Output of a DFT surrogate for known or invented materials

[ML-r2SCAN+U] MgMnScO4 (space group R3m): CBM effective mass = 2.01 m0
[ML-r2SCAN] H₆K₂O₆Ti (space group R3̄): CBM effective mass = 9.5 m0
[ML-r2SCAN] BaBiCaO₆Y (space group P4₂/nnm): CBM effective mass = 0.60 m0
[ML-r2SCAN] InBiRhAuSe6 (space group Pnma): CBM effective mass = 0.57 m0
[ML-r2SCAN] PtAlNbO6 (space group P2/m): CBM effective mass = 0.79 m0
[ML-HSE06] Ca7Mg21Co4O32 (space group P4/mmm): CBM effective mass = 14.7 m0
[ML-r2SCAN] BaP6N12H4 (space group Fmm2): CBM effective mass = 0.91 m0
[ML-r2SCAN] C₃Cs₃F₅O₉Sr₄ (space group P6₃mc): CBM effective mass = 0.74 m0
[ML-r2SCAN+rVV10] C₈H₁₄O₁₂Ni (space group P1̄): CBM effective mass = 4.7 m0
[ML-r2SCAN+rVV10] C12H22CdCl2Rh4S2 (space group P-1): CBM effective mass = 5.6 m0
[ML-r2SCAN] Cd₄Ge₄Hf₄O₁₅S₅ (space group Pmm2): CBM effective mass = 0.38 m0
[ML-r2SCAN] Zn(OH)₂·H₂O (space group R3): CBM effective mass = 0.49 m0
[ML-r2SCAN+U] NiO₅PdSr₂ (space group Cmc2₁): CBM effective mass = 1.18 m0
[ML-r2SCAN] HfNO (space group R3̄m): CBM effective mass = 1.30 m0
[ML-r2SCAN+rVV10] P₂PtS₆ (space group R3): CBM effective mass = 1.43 m0
[ML-r2SCAN+U] GeLi₂MnO₄ (space group Pc): CBM effective mass = 0.48 m0
[ML-r2SCAN] C₂CaO₄ (space group Pmna): CBM effective mass = 3.8 m0
[ML-r2SCAN] Li3Sc2USe6 (space group C2/m): CBM effective mass = 0.57 m0
[ML-r2SCAN+rVV10] Ba₂CuH₅ (space group Ama2): CBM effective mass = 0.78 m0
[ML-r2SCAN+rVV10] BiCs₂S₁₅TlW₃ (space group P1̄): CBM effective mass = 3.7 m0
[ML-r2SCAN+rVV10] C₁₃H₈N₃O₇Re (space group P1̄): CBM effective mass = 8.3 m0
[ML-r2SCAN] ordered Na₂K₀.₅Li₀.₅GaF₆ (space group R3̄m): CBM effective mass = 0.61 m0
[ML-r2SCAN+rVV10] BrCdHgSb (space group I4/m): CBM effective mass = 0.229 m0
[ML-r2SCAN] BiO₃Y (space group Cmc2₁): CBM effective mass = 0.83 m0